The ML-estimated lattice constant c of CsYbO₂ (R3̄m, #166) is on the order of 16.84 Å.

The ML-estimated characteristic Debye temperature of Ba3CaFe2P4 is on the order of 260 K.

The ML-estimated elastic constant c11 of Ca2.99Mg0.01Fe1.9Al0.1Si3O12 is on the order of 279 GPa.

The ML-estimated melting temperature of Fe₃Cl is on the order of 1113 K.